Properties predicted by machine learning for real and hypothetical materials:

ML-r²SCAN gives an Y3Mo/Al2O3 stack, with 2 interfacial O atoms per nm² (remark: a learned potential made the glass; this method failed a lab check) an eWF of 3.31 eV.

ML-r²SCAN gives crystalline RuW on amorphous Al2O3 (remark: a learned potential made the glass; this method failed a lab check) an eWF of 4.51 eV.

ML-r²SCAN predicts that a largely disordered LuZr/ZrO2 stack, with 4.5 interfacial O atoms per nm² (remark: a learned potential made the glass; this method failed a lab check) has an eWF of 3.43 eV.

ML-r²SCAN predicts that a Ti3Ag/ZrO2 stack, with 7 interfacial O atoms per nm² (remark: a learned potential made the glass; this method failed a lab check) has an eWF of 3.67 eV.